Estimated by a model fitted to DFT

AlAs, diffusion of interstitial vanadium, charge state +1 by ML-r2SCAN → migration barrier 1.11 eV
rhombohedral LaAlO3, diffusion of interstitial Mn, charge state +2 by surrogate r2SCAN → migration barrier 1.49 eV
3C-SiC, diffusion of interstitial Ni, charge state +2 by ML-r2SCAN → migration barrier 2.75 eV
θ-Al2O3, migration of the P_O–V_O pair, charge state -1 by ML-r2SCAN → migration barrier 4.34 eV
α-quartz SiO2, diffusion of interstitial C, charge state +4 by ML-estimated HSE06 → migration barrier 1.49 eV
ZrSiO4 [I41/amd], S migration by the interstitial mechanism, zircon-type, charge -2 by estimated HSE06 → migration barrier 0.39 eV
TiO2 [I41/amd], Y migration by the vacancy mechanism, anatase, on Ti's site, paired with a vacancy of Ti, charge -5 by ML-predicted r2SCAN → migration barrier 2.25 eV
CdTe, migration of the Br_Te–V_Te pair, charge state +2 by ML-predicted r2SCAN → migration barrier 1.38 eV
zincblende BAs, diffusion of interstitial Be, charge state +2 by estimated HSE06 → migration barrier 1.11 eV
tetragonal SnO, diffusion of interstitial W, charge state +2 by estimated r2SCAN → migration barrier 1.2 eV
InP [F-43m], N migration by the interstitial mechanism, zinc-blende, charge -1 by ML-estimated r2SCAN → migration barrier 1.54 eV
rutile GeO2, diffusion of interstitial Ba, charge state +2 by estimated r2SCAN → migration barrier 1.15 eV
garnet Y3Al5O12, diffusion of interstitial Fe, charge state +2 by ML-estimated r2SCAN → migration barrier 0.82 eV
MgO, diffusion of interstitial Cu, charge state +2 by estimated HSE06 → migration barrier 0.97 eV
ZnTe, diffusion of interstitial Pd, charge state +1 by ML-predicted r2SCAN → migration barrier 0.3 eV
bixbyite In2O3, diffusion of interstitial Ge, charge state +4 by estimated HSE06 → migration barrier 1.48 eV
ZnSe, diffusion of interstitial Pt, charge state 0 by ML-predicted HSE06 → migration barrier 0.7 eV
YOF [R-3m], Ta migration by the interstitial mechanism, rhombohedral, charge +2 by ML-predicted r2SCAN → migration barrier 2.04 eV
GaAs, diffusion of interstitial vanadium, charge state +1 by ML-HSE06 → migration barrier 0.97 eV
diamond-cubic C, migration of the Cr_C–V_C pair, charge state -1 by ML-predicted r2SCAN → migration barrier 7.74 eV
Au, migration of the Sc_Au–V_Au pair by ML-r2SCAN → migration barrier 0.72 eV
ordered zincblende In0.5Ga0.5As, diffusion of interstitial Ni, charge state +2 by ML-predicted HSE06 → migration barrier 0.58 eV
Ga2O3 [C2/m], Sb migration by the interstitial mechanism, β-phase, charge -1 by ML-predicted r2SCAN → migration barrier 0.44 eV
monoclinic HfO2, diffusion of interstitial B, charge state -1 by surrogate r2SCAN → migration barrier 1.62 eV